ML-DFT (r2SCAN) predicts that ScRuSbO6 [No. 102] has an optical dielectric constant of 5.9.